Machine-learning estimates, not calculations

estimated r2SCAN+rVV10 run on P6_3/mmc Ti(0001)/Pnma Li3PO4(110) (remark: this method failed a lab check: work of separation) finished: work of separation = 1.1 J/m²
estimated r2SCAN+rVV10 run on Pm-3m LuPd(100)/Fm-3m Pd(100) finished: work of separation = 4.86 J/m²
estimated r2SCAN+rVV10 run on Fm-3m TiC(100)/Fd-3m Fe3O4(100) finished: work of separation = 3.61 J/m²
estimated r2SCAN+rVV10 run on P6/mmm AlB2(10-12) on Pm-3m ScAl3(110) finished: work of separation = 2.51 J/m²
estimated r2SCAN+rVV10 run on Im-3m W(110)/Pm-3m AuZn(110) finished: work of separation = 3.88 J/m²
estimated r2SCAN+rVV10 run on P63/mmc WB2(0001) on Pbcm TlF(100) (remark: this method failed a lab check: work of separation) finished: work of separation = 0.87 J/m²
estimated r2SCAN+rVV10 run on Pm-3m LaSn3(110)/Cmcm InI(010) (remark: this method failed a lab check: work of separation) finished: work of separation = 0.64 J/m²
estimated r2SCAN+rVV10 run on P6/mmm MgB2(0001)/I4/mmm Gd2BiO2(103) finished: work of separation = 2.25 J/m²
estimated r2SCAN+rVV10 run on Pnma SrNbO3(010)/Pm-3m KMgH3(110) (remark: this method failed a lab check: work of separation) finished: work of separation = 1.25 J/m²
estimated r2SCAN+rVV10 run on Fm-3m ZrN(100)/Fm-3m Cs2PbCl6(100) (remark: this method failed a lab check: work of separation) finished: work of separation = 0.53 J/m²
estimated r2SCAN+rVV10 run on Pnnm CuSe2(001)/I4_1/amd YSi2(101) finished: work of separation = 2.58 J/m²
estimated r2SCAN+rVV10 run on Pnma PrScO3(001)/P4/nmm TmOI(001) finished: work of separation = 0.65 J/m²